At the ML-HSE06 hybrid DFT level, the (001) surface of monoclinic niobium oxide (Nb2O5) [C2] (from the bulk band edges) shows an IP of 9.54 eV. According to ML-r²SCAN+U, the (0001) surface of trigonal CoMnSeO6 [P312] (from the bulk band edges) has an IP of 7.82 eV.